ML estimates for materials that may not exist:

[an ML model of a dielectric-dependent hybrid with spin–orbit coupling] junction between β-Al1.25In0.25Ga0.5O3 and β-Ga1.75Al0.25O3, pseudomorphic on β-Al0.5In0.25Ga1.25O3(010) (remark: this method failed a lab check): conduction band offset (β-Al0.25Ga1.75O3 relative to β-Al1.25In0.25Ga0.5O3) = -0.50 eV
[an ML model of a dielectric-dependent hybrid with spin–orbit coupling] junction between β-Al0.5In0.25Ga1.25O3 and β-Al1.25In0.25Ga0.5O3, pseudomorphic on β-Al1.5In0.5O3(001) (remark: this method failed a lab check): conduction band offset (β-Al1.25In0.25Ga0.5O3 relative to β-Al0.5In0.25Ga1.25O3) = 0.45 eV